C$_8$H$_{12}$O$_6$V$_2$ in P2$_1$/c by ML-r²SCAN+rVV10 -> conduction-band effective mass 14.5 m_e